Values estimated by a neural network for possibly hypothetical materials (not simulated directly).

Crystal & Symmetry & Theory & Ionization potential [eV] \\
\hline
Cd1 Hf1 S5 Si1(001) & C2/m, #12 & ML-r2SCAN & 6.58 \\